We note that Cu6Si4Pb3O12 (No. 146) has an ML-estimated c-axis length of 13.5 Angstrom.

We note that BaNdAlCuO5 (No. 99) has an ML-estimated c-axis length of 9.7 Angstrom.